Surrogate-model predictions for materials that may not exist.

When single-layer SnS on a Ti3C2Cl2 electrode is calculated with ML-r²SCAN+rVV10, the work of adhesion W_adh for rigid separation is 0.25 J/m2.

We ran ML-r²SCAN+rVV10 on monolayer BiOBr on TiS2 and found that its work of adhesion W_adh for rigid separation is 0.23 J/m2.

When monolayer WSSe (S side down) on Ni(111) is calculated with ML-r²SCAN+rVV10, the work of adhesion W_adh for rigid separation is 1.26 J/m2.

We ran ML-r²SCAN+rVV10 on monolayer SnS on PdTe2 and found that its work of adhesion W_adh for rigid separation is 0.39 J/m2.

When single-layer ZrSe3 on a Tl(10-10) electrode is calculated with ML-r²SCAN+rVV10, the work of adhesion W_adh for rigid separation is 0.79 J/m2.

When single-layer WS2 on a Sc(0001) electrode is calculated with ML-r²SCAN+rVV10, the work of adhesion W_adh for rigid separation is 2.00 J/m2.

We ran ML-r²SCAN+rVV10 on monolayer BiOI on Os(10-10) and found that its work of adhesion W_adh for rigid separation is 0.83 J/m2.

When monolayer Bi2Te3 on CoSi2(110) is calculated with ML-r²SCAN+rVV10, the work of adhesion W_adh for rigid separation is 1.11 J/m2.

When monolayer MoSe2 on PtTe is calculated with ML-r²SCAN+rVV10, the work of adhesion W_adh for rigid separation is 0.33 J/m2.

We ran ML-r²SCAN+rVV10 on monolayer BiOI on Ga(010) and found that its work of adhesion W_adh for rigid separation is 0.26 J/m2.

We ran ML-r²SCAN+rVV10 on single-layer phosphorene on a 1T-TaSe2 electrode and found that its work of adhesion W_adh for rigid separation is 0.30 J/m2.

When monolayer PdSe2 on NbC(100) is calculated with ML-r²SCAN+rVV10, the work of adhesion W_adh for rigid separation is 1.24 J/m2.

We ran ML-r²SCAN+rVV10 on single-layer h-BN on a ZrSiSe electrode and found that its work of adhesion W_adh for rigid separation is 0.27 J/m2.

We ran ML-r²SCAN+rVV10 on single-layer PtSe2 on an Y(10-10) electrode and found that its work of adhesion W_adh for rigid separation is 4.31 J/m2.

When monolayer MoSSe (Se side down) on VN(100) is calculated with ML-r²SCAN+rVV10, the work of adhesion W_adh for rigid separation is 0.57 J/m2.

We ran ML-r²SCAN+rVV10 on single-layer PdS2 on a TiC(100) electrode and found that its work of adhesion W_adh for rigid separation is 0.60 J/m2.

When monolayer MoSSe (S side down) on ZrSiS is calculated with ML-r²SCAN+rVV10, the work of adhesion W_adh for rigid separation is 0.31 J/m2.

When monolayer MoS2 on IrTe2 is calculated with ML-r²SCAN+rVV10, the work of adhesion W_adh for rigid separation is 0.30 J/m2.

When single-layer PdS2 on a Zn(10-10) electrode is calculated with ML-r²SCAN+rVV10, the work of adhesion W_adh for rigid separation is 0.44 J/m2.

We ran ML-r²SCAN+rVV10 on single-layer PtSe2 on an Ag(110) electrode and found that its work of adhesion W_adh for rigid separation is 0.93 J/m2.

When single-layer MoTe2 on a TiSe2 electrode is calculated with ML-r²SCAN+rVV10, the work of adhesion W_adh for rigid separation is 0.30 J/m2.

We ran ML-r²SCAN+rVV10 on single-layer GaTe on a TaN(100) electrode and found that its work of adhesion W_adh for rigid separation is 1.34 J/m2.

When monolayer MoSSe (S side down) on ZrSiTe is calculated with ML-r²SCAN+rVV10, the work of adhesion W_adh for rigid separation is 0.29 J/m2.

When single-layer BiOCl on a ZrSiSe electrode is calculated with ML-r²SCAN+rVV10, the work of adhesion W_adh for rigid separation is 0.22 J/m2.